Surrogate-model predictions

Crystal	Case	Theory	Result
baddeleyite-type HfO2	Br at a site normally held by O directly beside Be substituting for Hf	ML-predicted HSE06	binding energy (positive if they attract) (Be_Hf(-2) + Br_O(+1) → Be_Hf–Br_O(-1)) 2.36 eV
wurtzite GaN	Hf_Ga-Lu_Ga pair	ML-estimated HSE06	pair binding energy (Hf_Ga(+1) + Lu_Ga(0) → Hf_Ga–Lu_Ga(+1)) 0.07 eV
wurtzite AlN	Ba in place of one Al atom next to O replacing a N atom	ML-predicted HSE06	neutral-state association energy 5.52 eV
anatase TiO2	tungsten on the titanium site beside potassium in place of one titanium atom	surrogate HSE06	charge-neutral pair binding energy 4.4 eV